amorphous Ge46Te54 by ML-r2SCAN+D3 (remark: a learned potential made the glass) → predicted electronic gap not counting tail states 0.9 eV
amorphous As44Ta31Sr25 oxynitride with 16% N by ML-hybrid DFT (HSE06) (remark: a learned potential made the glass) → predicted bandgap energy with band tails included 3.8 eV
melt-quenched amorphous InAsTe (atomic ratio In:As:Te = 6:20:74) by ML-r2SCAN+D3 (remark: a learned potential made the glass) → predicted electronic gap not counting tail states 0.9 eV
melt-quenched amorphous Ge–O–N (36.7 at.% Ge, 43 at.% O and 20.3 at.% N) by ML-DFT (r2SCAN) (remark: a learned potential made the glass) → predicted bandgap energy with band tails included 2.5 eV
melt-quenched amorphous GeSeS (atomic ratio Ge:Se:S = 14:58:28) by ML-hybrid DFT (HSE06) (remark: a learned potential made the glass) → predicted electronic gap not counting tail states 2.6 eV
melt-quenched amorphous Si–Ta–O–N (18.7 at.% Si, 16 at.% Ta, 41.1 at.% O and 24.2 at.% N) by ML-DFT (r2SCAN) (remark: a learned potential made the glass) → predicted bandgap energy with band tails included 2.4 eV
melt-quenched amorphous Ga–Si–O–N (25.1 at.% Ga, 16 at.% Si, 37.1 at.% O and 21.8 at.% N) by ML-hybrid DFT (HSE06) (remark: a learned potential made the glass) → predicted bandgap energy with band tails included 3.5 eV
melt-quenched amorphous Si–Ta–O–N (25.4 at.% Si, 8.5 at.% Ta, 54.9 at.% O and 11.3 at.% N) by ML-hybrid DFT (HSE06) (remark: a learned potential made the glass) → predicted bandgap energy with band tails included 3.7 eV